Surrogate-model predictions

Compound & Space group & Case & Theory & Remark & Result \\
\hline
monoclinic ZrO2 & - & N at an interstitial site paired with a La substitutional on Zr & surrogate hybrid DFT (HSE06) & - & binding energy (positive if they attract) (between neutral defects) 2.48 eV \\
ferroelectric orthorhombic HfO2 & - & Ta substitutional on Hf paired with an In substitutional on Hf & ML-estimated hybrid DFT (HSE06) & - & binding energy (positive if they attract) (In_Hf(-1) + Ta_Hf(-2) → In_Hf–Ta_Hf(-3)) -0.1 eV \\
wurtzite GaN & P63mc & Nb on Ga's site next to interstitial Cr & estimated hybrid DFT (HSE06) & shallow levels aren't counted & transition level below conduction band (+3/+2) 2.07 eV \\
alpha-Al2O3 & - & Si substitutional on Al paired with a Li substitutional on Al & ML-hybrid DFT (HSE06) & - & binding energy (positive if they attract) (between neutral defects) 7.26 eV \\
SiC & P63mc & P migration by the interstitial mechanism, 4H, charge +2 & surrogate DFT (r2SCAN) & - & migration barrier 1.67 eV \\
β-Ga2O3 & C2/m & Lu on Ga's site next to Si on Ga's site & ML-predicted hybrid DFT (HSE06) & - & binding energy (positive if they attract) (Fermi level at mid-gap) 0.08 eV \\
HfZrO4 & Pc & Br on O's site next to Ca on Zr's site, an ordered alloy & ML-predicted hybrid DFT (HSE06) & shallow levels aren't counted & transition level above valence band (+1/-1) 1.34 eV \\
α-quartz SiO2 & No. 154 & Li at an interstitial site paired with a Be substitutional on Si & ML-predicted hybrid DFT (HSE06) & - & binding energy (positive if they attract) (Fermi level at mid-gap) 3.12 eV \\
diamond cubic Si & Fd-3m & Sb on Si's site next to Ta on Si's site & surrogate hybrid DFT (HSE06) & - & binding energy (positive if they attract) (Sb_Si(+1) + Ta_Si(+1) → Sb_Si–Ta_Si(+2)) -0.29 eV \\
β-Si3N4 & No. 176 & Mn at an interstitial site paired with a Zr substitutional on Si & estimated hybrid DFT (HSE06) & shallow levels aren't counted & transition level above valence band (+1/0) 2.98 eV \\
2H-AlN & - & Be at an interstitial site paired with a Ga substitutional on Al & ML-predicted hybrid DFT (HSE06) & - & binding energy (positive if they attract) (between neutral defects) 0.22 eV \\
Ge & Fd-3m & Si migration by the interstitial mechanism, diamond-cubic, charge 0 & ML-predicted hybrid DFT (HSE06) & - & migration barrier 0.66 eV \\